# ML estimates for materials that may not exist

τ-Hf<sub>2</sub>Co<sub>21</sub>B<sub>6</sub>; ML-r2SCAN; largest phonon band gap 114 cm^-1
BiZnAsO in R-3m; ML-r2SCAN; largest phonon band gap 34 cm^-1
GaAsO4 in Cmmm; ML-r2SCAN; largest phonon band gap 0 cm^-1
CaPtTeO<sub>6</sub> in P312, #149; ML-r2SCAN; largest phonon band gap 125 cm^-1
NdP<sub>3</sub>O<sub>9</sub> in C222<sub>1</sub>, #20; ML-r2SCAN; largest phonon band gap 140 cm^-1
Ba4RhNbO8 in Cmmm; ML-r2SCAN; largest phonon band gap 28 cm^-1
Zn<sub>4</sub>B<sub>6</sub>O<sub>12</sub>Se in I-43m, #217; ML-r2SCAN; largest phonon band gap 6 cm^-1
SrIrI<sub>6</sub> (strontium iridium iodide) in C2/c, #15; ML-r2SCAN+rVV10; largest phonon band gap 20 cm^-1